Calculated results with some random noise added

Formula, System, Theory, Remark, Fixed-charge binding energy for v_Hf(-4) + H_i(+1) → v_Hf–H_i(-3) [eV]
"hafnon, HfSiO4", "vacancy on the Hf site paired with an extra, interstitial H atom", approximate HSE06, v_Hf(-4) may not be converged, 3.57